Machine-learned estimates follow: all values approximate what the named method would give, and none is a calculation or measurement. Some random noise has been added.

Evaluating the film-substrate work of separation (including relaxation, with the impurity remaining on the surface where it is more stable) for the Pb(001)-on-Mo2C(101) (ζ-Fe2N structure) interface carrying 7.1 atoms of B per square nanometre (remark: this method has passed no lab check, and failed one on pairs that react) with ML-estimated r2SCAN+rVV10 gives 1.63 J/m2.
Next is Ge containing the Cl_i defect attached to a vacancy whose nearest neighbours include three Mg, where ML-estimated HSE06 puts the attachment energy (one extra neutral interstitial joining a neutral cluster, positive if bound) at 4.2 eV.
This section concerns Br on the O sublattice paired with Te at a site normally held by O at nearest-neighbour distance in SnO (remark: all defects neutral), whose pairwise binding energy in ML-estimated HSE06 is -0.1 eV.
The ML-estimated HSE06 functional places the binding energy (energy released when two neutral defects form a neutral pair) for interstitial Fe and Pt at an interstitial site on neighbouring sites in MgO at 3.3 eV.
If ML-estimated r2SCAN is used for a layer of Sn(100) on a substrate of Hf-ended orthorhombic perovskite-type SrHfO3(101) with S at an areal density of 3.0 nm^-2 sandwiched between them (remark: not checked against measurements), the resulting relaxed interfacial work of separation is about 0.46 J/m².
The predicted neutral-pair binding energy (positive when the pair is more stable than its separate neutral parts) for O substituting for Si paired with an interstitial Na atom at nearest-neighbour distance in Si (Fd-3m), using ML-estimated HSE06, is about 1.7 eV.
The short answer is that the ML-estimated HSE06 binding energy (cost of moving the two defects far apart, all species neutral) for the nearest-neighbour configuration of Se occupying one O site and Ru occupying one Ce site in fluorite CeO2 is 1.56 eV.
Within the ML-estimated HSE06 approximation, the neutral complex binding energy for Zn on the Ge sublattice with the Co interstitial as its nearest neighbour in SiGe (F-43m) takes the value 1.7 eV.
For a substitutional Sn atom at the junction of ZrNi2Si2 and Si(001) (remark: an idealized interface), the ML-estimated r2SCAN minimum segregation energy (interface minus semiconductor interior, at the most favourable site) is about -0.10 eV.
Question: For one Ta atom in an interstitial position bound to the vacancy-dopant cluster Bi3V in Si (remark: all defects neutral), what is the stepwise interstitial binding energy in ML-estimated HSE06? Answer: about 1.53 eV.
Result for interstitial vanadium directly beside the In_Si substitutional defect in Si (Fd-3m), ML-estimated HSE06 level, binding energy (separated minus paired, all defects neutral): about 1.4 eV.
Method: ML-estimated r2SCAN; property: interfacial segregation energy (energy at the preferred interface site, taking the semiconductor interior as zero); structure: interstitial Ag located at the Si(111)/Rh2Si boundary (remark: an idealized interface); value: -2.4 eV.
The pair binding strength (energy by which the neutral pair lies below its separate neutral constituents) that ML-estimated HSE06 assigns to a pair of adjacent defects in SiGe (F-43m) comprising substitutional F on the Ge site and a single W atom replacing Si is about 3.2 eV.
For an extra Na atom between lattice sites in the interfacial region of amorphous SiO2/Si(001) (remark: an idealized interface; a learned potential made the glass), the interfacial dopant segregation energy expected from ML-estimated r2SCAN is -3.2 eV.
Note on the As-on-P substitution adjacent to one F atom in an interstitial position in zinc-blende GaP: association energy (energy released on pairing, with all species neutral) with ML-estimated HSE06 is 0.9 eV.
